Approximate values from a learned model for known or invented materials

When Rb2TlSbCl6 [P21/c] is calculated with ML-r2SCAN+rVV10, the SOC-corrected cohesive energy is 2.97 eV/atom.
We ran ML-r2SCAN+rVV10 on ZrI5 [Cmcm, no. 63] and found that its SOC-corrected cohesive energy is 2.81 eV/atom.
When PdSrO3 [P2_1/c, no. 14] is calculated with ML-r2SCAN meta-GGA, the SOC-corrected cohesive energy is 4.48 eV/atom.
We ran ML-r2SCAN+rVV10 on GaIrCa2 [R3m, no. 160] and found that its SOC-corrected cohesive energy is 4.04 eV/atom.
We ran ML-r2SCAN meta-GGA on W2Ru6Ir4Ti5Ta [Amm2, no. 38] and found that its SOC-corrected cohesive energy is 6.65 eV/atom.
We ran ML-r2SCAN meta-GGA on Pd6GaP2 [P-62m] and found that its SOC-corrected cohesive energy is 4.42 eV/atom.
We ran ML-r2SCAN+rVV10 on Bi2RuNa6 [P-62m, no. 189] and found that its SOC-corrected cohesive energy is 2.08 eV/atom.
When Ti2Pt9Co [P4/mmm, no. 123] is calculated with ML-r2SCAN meta-GGA, the SOC-corrected cohesive energy is 5.69 eV/atom.